Estimates, from a fitted model

# ML-estimated C44 [GPa]; ML-estimated formation enthalpy [eV per atom]; ML-estimated elastic modulus [GPa]
ZrI4: 6.6 -1.0 17.2
Fe$_{0.75}$Cu$_{0.25}$: 83 0.08 139
LiAlF4: 54 -3.7 117
MgSe$_{0.9}$O$_{0.1}$: 45.6 -1.6 102
Si$_{3}$P$_{4}$: 53 -0.23 110
TaC2: 182 -0.33 527
Ho$_{3}$Mn$_{2.76}$H$_{0.24}$Ga$_{2}$Ti: 51 -0.40 112
Tl$_{3}$As$_{0.5}$P$_{0.5}$S$_{3}$: 7.8 -0.39 16.6
Ru2HoB2Si: 96 -0.69 259
EuZnO$_{3}$ [P6$_{3}$cm]: 58 -2.5 146
NbTiSi: 115 -0.73 266
Co$_{1.4625}$Fe$_{1.4625}$Ca$_{0.081}$Mg$_{0.069}$Al$_{1.9}$Si$_{3}$O$_{12}$: 88 -2.7 228
SrSm$_{6}$V$_{2}$Pb$_{6}$O$_{27}$: 48.6 -2.4 136
O$_{3}$Ge: 22.2 -1.1 64
Ca$_{2.98}$Mg$_{0.02}$Fe$_{1.96}$Al$_{0.04}$Si$_{3}$O$_{12}$: 82 -3.0 220
SrF$_{1.98}$Cl$_{0.02}$: 29.8 -4.2 88
SrLu$_{12}$Mo$_{3}$O$_{27}$: 79 -3.4 184
NbTiSb: 57 -0.49 147
rubidium silver bismuth chloride: 7.9 -1.5 23.1
I$_{3}$N [P6$_{3}$]: 5.9 0.34 13.3
Ti$_{0.78}$V$_{0.22}$: 42.1 -0.01 89
K$_{2}$SeI$_{6}$: 7.7 -0.69 14.7
Ca(BrO$_{3}$)$_{2}$: 18.6 -0.78 44.0
Re0.9C0.1: 173 -0.03 458